Estimates from a network trained on simulations (not simulated directly)

ML-r2SCAN+rVV10 run on Al1 Se1 Te2 (P21/m, #11) finished: phonon free energy at 600 K = -196 meV/atom
ML-r2SCAN+rVV10 run on Bi2 Hg1 S4 (C2/m, #12) finished: total magnetic moment per atom = 0.000 μ_B/atom